Estimates for ideal, clean interfaces

a film of cubic ScPt (110) on W (110) (Pm-3n) was studied in ML-estimated r²SCAN+rVV10, where its work of separation W_sep equals 3.71 J/m2.
Within ML-estimated r²SCAN+rVV10, a film of orthorhombic NbB (010) on cubic Mo (110) is found to have a work of separation W_sep of 4.92 J/m2.
a film of cubic PaIr3 (111) on cubic SrCl2 (111) was studied in ML-estimated r²SCAN+rVV10 (remark: this method failed a lab check: work of separation), where its work of separation W_sep equals 0.7 J/m2.
a film of monoclinic Ga2O3 (100) on hexagonal YCuO2 (11-22) was studied in ML-estimated r²SCAN+rVV10, where its work of separation W_sep equals 1.11 J/m2.
a film of cubic Ti3AlC (100) on rhombohedral KHoS2 (10-14) was studied in ML-estimated r²SCAN+rVV10 (remark: this method failed a lab check: work of separation), where its work of separation W_sep equals 1.73 J/m2.
a film of rhombohedral Ba3As2O8 (01-12) on orthorhombic InS (100) was studied in ML-estimated r²SCAN+rVV10, where its work of separation W_sep equals 0.55 J/m2.
Within ML-estimated r²SCAN+rVV10, a film of orthorhombic Co2Si (001) on trigonal SrMg2N2 (10-11) (remark: this method failed a lab check: work of separation) is found to have a work of separation W_sep of 1.52 J/m2.
Within ML-estimated r²SCAN+rVV10, Im-3m Na(110) on Pnma BaI2(101) (remark: this method failed a lab check: work of separation) is found to have a work of separation W_sep of 0.31 J/m2.
a film of cubic VTc (110) on hexagonal LiO (11-20) was studied in ML-estimated r²SCAN+rVV10 (remark: this method failed a lab check: work of separation), where its work of separation W_sep equals 5.59 J/m2.
Within ML-estimated r²SCAN+rVV10, Cmcm LaRh(010) on Pm-3n V3Si(110) is found to have a work of separation W_sep of 2.62 J/m2.
a film of cubic PbSe (111) on hexagonal Si3N4 (10-10) was studied in ML-estimated r²SCAN+rVV10, where its work of separation W_sep equals 1.64 J/m2.
Within ML-estimated r²SCAN+rVV10, R32 Ni3S2(10-11) on P4/mmm TaRu(101) is found to have a work of separation W_sep of 3.06 J/m2.
Within ML-estimated r²SCAN+rVV10, a film of hexagonal BaAg5 (10-10) on orthorhombic Pt2Ge3 (100) is found to have a work of separation W_sep of 1.86 J/m2.
Fm-3m ZrN(100) on Fm-3m Pt(110) was studied in ML-estimated r²SCAN+rVV10, where its work of separation W_sep equals 3.69 J/m2.
Within ML-estimated r²SCAN+rVV10, a film of tetragonal CuAl2 (211) on monoclinic As2Te3 (201) (remark: this method failed a lab check: work of separation) is found to have a work of separation W_sep of 1.03 J/m2.
a film of orthorhombic TiB (001) on cubic SrSe (100) was studied in ML-estimated r²SCAN+rVV10 (remark: this method failed a lab check: work of separation), where its work of separation W_sep equals 1.28 J/m2.
Within ML-estimated r²SCAN+rVV10, a film of orthorhombic SnS (100) on tetragonal Dy2O2Te (103) is found to have a work of separation W_sep of 0.53 J/m2.
Pm-3m SrMg(110) on R-3 ZnTiO3(10-14) was studied in ML-estimated r²SCAN+rVV10 (remark: this method failed a lab check: work of separation), where its work of separation W_sep equals 1.67 J/m2.
a film of orthorhombic IrGe (001) on cubic ThRh3 (100) was studied in ML-estimated r²SCAN+rVV10, where its work of separation W_sep equals 3.8 J/m2.
a film of orthorhombic V6Si5 (110) on rhombohedral RbNdSe2 (10-14) was studied in ML-estimated r²SCAN+rVV10 (remark: this method failed a lab check: work of separation), where its work of separation W_sep equals 1.03 J/m2.
Within ML-estimated r²SCAN+rVV10, a film of cubic Mo3Ge (100) on cubic MgPd (100) is found to have a work of separation W_sep of 3.6 J/m2.
Within ML-estimated r²SCAN+rVV10, a film of orthorhombic CaAg (111) on cubic Sc4C3 (110) (remark: this method failed a lab check: work of separation) is found to have a work of separation W_sep of 1.68 J/m2.
Within ML-estimated r²SCAN+rVV10, a film of rhombohedral Ti8C5 (01-12) on cubic LiI (100) (remark: this method failed a lab check: work of separation) is found to have a work of separation W_sep of 0.55 J/m2.
Within ML-estimated r²SCAN+rVV10, a film of cubic Cr3Si (100) on tetragonal Ba4As2O (001) (remark: this method failed a lab check: work of separation) is found to have a work of separation W_sep of 1.52 J/m2.